{"formula": "β-Al0.25In0.5Ga1.25O3/β-AlIn0.5Ga0.5O3 on β-In0.5Ga1.5O3(001)", "xc": "an ML model of a dielectric-dependent hybrid with spin–orbit coupling", "remark": "this method failed a lab check", "valence band offset of the first layer with respect to the second layer [eV]": 0.19}
{"formula": "SrZrO3/PbZr0.5Ti0.5O3 on PbZr0.5Ti0.5O3(001)", "xc": "an ML model of a dielectric-dependent hybrid with spin–orbit coupling", "remark": "this method failed a lab check", "valence band offset of the first layer with respect to the second layer [eV]": -1.35}
{"formula": "Sr0.5Pb0.5Zr0.25Ge0.75O3/SrSn0.25Hf0.75O3 heterojunction on a (001) Ba0.5Sr0.5TiO3 substrate", "xc": "an ML model of a dielectric-dependent hybrid with spin–orbit coupling", "remark": "this method failed a lab check", "valence band offset of the first layer with respect to the second layer [eV]": 1.23}
{"formula": "Ba0.5Pb0.5Hf0.75Ti0.25O3/KTaO3 heterojunction on a (001) La0.5Bi0.5InO3 substrate", "xc": "an ML model of a dielectric-dependent hybrid with spin–orbit coupling", "remark": "this method failed a lab check", "valence band offset of the first layer with respect to the second layer [eV]": 0.42}
{"formula": "LaYO3/CaSnO3 heterojunction on a (001) Sr0.5Ca0.5TiO3 substrate", "xc": "an ML model of a dielectric-dependent hybrid with spin–orbit coupling", "remark": "this method failed a lab check", "valence band offset of the first layer with respect to the second layer [eV]": 0.95}
{"formula": "KNbO3/LaAl0.5Sc0.5O3 on LaIn0.5Lu0.5O3(001)", "xc": "an ML model of a dielectric-dependent hybrid with spin–orbit coupling", "remark": "this method failed a lab check", "valence band offset of the first layer with respect to the second layer [eV]": 0.34}
{"formula": "CaTi0.25Sn0.75O3/Ba0.5Pb0.5Zr0.75Ge0.25O3 heterojunction on a (001) DyInO3 substrate", "xc": "an ML model of a dielectric-dependent hybrid with spin–orbit coupling", "remark": "this method failed a lab check", "valence band offset of the first layer with respect to the second layer [eV]": -1.00}
{"formula": "CaTiO3/NaSbO3 heterojunction on a (001) PbTiO3 substrate", "xc": "an ML model of a dielectric-dependent hybrid with spin–orbit coupling", "remark": "this method failed a lab check", "valence band offset of the first layer with respect to the second layer [eV]": 0.81}
{"formula": "PbGe0.5Hf0.5O3/YLuO3 heterojunction on a (001) K0.5Ag0.5TaO3 substrate", "xc": "an ML model of a dielectric-dependent hybrid with spin–orbit coupling", "remark": "this method failed a lab check", "valence band offset of the first layer with respect to the second layer [eV]": 0.12}
{"formula": "BiYO3/SrTi0.75Hf0.25O3 heterojunction on a (001) SrTiO3 substrate", "xc": "an ML model of a dielectric-dependent hybrid with spin–orbit coupling", "remark": "this method failed a lab check", "valence band offset of the first layer with respect to the second layer [eV]": 1.16}
{"formula": "La0.5Y0.5Al0.75Sc0.25O3/Ca0.5Sr0.5HfO3 heterojunction on a (001) BiAl0.75Sc0.25O3 substrate", "xc": "an ML model of a dielectric-dependent hybrid with spin–orbit coupling", "remark": "this method failed a lab check", "valence band offset of the first layer with respect to the second layer [eV]": 0.31}
{"formula": "KTaO3/La0.5Y0.5ScO3 on KTa0.75Sb0.25O3(001)", "xc": "an ML model of a dielectric-dependent hybrid with spin–orbit coupling", "remark": "this method failed a lab check", "valence band offset of the first layer with respect to the second layer [eV]": -0.06}